# Output of a DFT surrogate for known or invented materials

- IrRuLaRa3O9 (P63mc, hexagonal): ML-HSE06 hybrid DFT index of refraction (n) 2.32
- Zn3V4As6O24 (P-1, triclinic): ML-HSE06 hybrid DFT index of refraction (n) 1.90
- RbLiHgF4 (P21/m): ML-r2SCAN meta-GGA index of refraction (n) 1.548
- AlS3H3 (P-4b2, tetragonal): ML-r2SCAN meta-GGA index of refraction (n) 1.86
- CdTa2N4 (Fd-3m): ML-HSE06 hybrid DFT index of refraction (n) 3.02
- MgSrBaP2 (Cmc21, orthorhombic): ML-HSE06 hybrid DFT index of refraction (n) 2.65
- RuP3O9 (P21/c): ML-r²SCAN and HSE06 index of refraction (n) 1.644
- ZnSe2 (Pa-3): ML-HSE06, of the electrons alone, at long wavelengths index of refraction (n) 3.00
- Zr3WN6 (Ibca): ML-r2SCAN meta-GGA index of refraction (n) 3.12
- Ca7La2Hf7O24 (Pnma): ML-HSE06 hybrid DFT index of refraction (n) 1.97
- GaN2H5F2 (P21/c, monoclinic): ML-HSE06 hybrid DFT index of refraction (n) 1.557
- Ti2Ce2SiO9 (C2/m, monoclinic): ML-HSE06 hybrid DFT index of refraction (n) 2.06